# Neural-network predictions for real and hypothetical materials (not first-principles results)

With ML-r2SCAN meta-GGA, we obtain for hexagonal HfCrAs (P-62m) (remark: without LO-TO splitting) a highest-frequency Γ mode without LO–TO splitting of 296 1/cm. Calculations on monoclinic SrBiScTiS₆ (Pc) with ML-HSEsol (remark: without LO-TO splitting) yield a highest-frequency Γ mode without LO–TO splitting of 387 1/cm. Calculations on orthorhombic Dy₃S₂Br₅ (Pnma) with ML-r2SCAN meta-GGA (remark: without LO-TO splitting) yield a highest-frequency Γ mode without LO–TO splitting of 321 1/cm. Calculations on Dy2O3 (C2/m) with ML-r2SCAN0 (remark: without LO-TO splitting) yield a highest-frequency Γ mode without LO–TO splitting of 631 1/cm. With ML-r2SCAN meta-GGA, we obtain for cubic BaSrInNbO₆ (F-43m) (remark: without LO-TO splitting) a highest-frequency Γ mode without LO–TO splitting of 832 1/cm. Calculations on triclinic CeTlV₄ClO₁₃ (P-1) with ML-r2SCAN meta-GGA (remark: without LO-TO splitting) yield a highest-frequency Γ mode without LO–TO splitting of 994 1/cm. With ML-r2SCANh, we obtain for cubic YBiAl₂O₆ (Fd-3m) (remark: without LO-TO splitting) a highest-frequency Γ mode without LO–TO splitting of 764 1/cm. With ML-r2SCAN meta-GGA, we obtain for triclinic SrMoP₃ (P1) (remark: without LO-TO splitting) a highest-frequency Γ mode without LO–TO splitting of 458 1/cm. Calculations on orthorhombic Nd₂Mo₃O₁₂ (F222) with ML-r2SCAN meta-GGA (remark: without LO-TO splitting) yield a highest-frequency Γ mode without LO–TO splitting of 959 1/cm. Calculations on rhombohedral La₂MnSnO₆ (R-3) with ML-r2SCAN+U (remark: without LO-TO splitting) yield a highest-frequency Γ mode without LO–TO splitting of 635 1/cm. With ML-r2SCAN+U+rVV10, we obtain for monoclinic Co(BF₄)₂ (C2/c) (remark: without LO-TO splitting) a highest-frequency Γ mode without LO–TO splitting of 1266 1/cm. With ML-r2SCAN meta-GGA, we obtain for hexagonal ZnCuNi₂ (P6₃/mmc) (remark: without LO-TO splitting) a highest-frequency Γ mode without LO–TO splitting of 286 1/cm.